Surrogate-model predictions for known or invented materials:

When GaN covered by amorphous Si0.9B0.1O0.43N1.01 is calculated with ML-r²SCAN with hybrid band edges (remark: a learned potential made the glass; this method failed a lab check), the electron injection barrier is 2.76 eV.